Output of a DFT surrogate for materials that may not exist

Compound  Functional  Remark  Formation energy [eV per atom]
amorphous Y65Mg20Si15 oxide  ML-r2SCAN meta-GGA  a learned potential made the glass  -3.5
amorphous As73Ta27 oxide  ML-r2SCAN meta-GGA  a learned potential made the glass  -2.2
a-Si0.56Mg0.44O0.813N0.498  ML-r2SCAN meta-GGA  a learned potential made the glass  -2.2
amorphous 59.1SiO2-25.8Y2O3-15.1MgO (mol%)  ML-r2SCAN meta-GGA  a learned potential made the glass  -3.3
a-As10Ge5Se57S28  ML-r2SCAN+D3  a learned potential made the glass  0.0
a-Si0.51Ta0.39Y0.1O1.958N0.125  ML-r2SCAN meta-GGA  a learned potential made the glass  -2.9
amorphous 83SiO2-14.6Y2O3-2.3Ta2O5 (mol%)  ML-r2SCAN meta-GGA  a learned potential made the glass  -3.1
a-Si26Ge3Te44Se27  ML-r2SCAN+D3  a learned potential made the glass  -0.1